# A fitted model's guesses (not first-principles results)

ML-HSE run on C10H6F4O4 (space group P2_1/c) finished: estimated VBM–CBM gap = 4.35 eV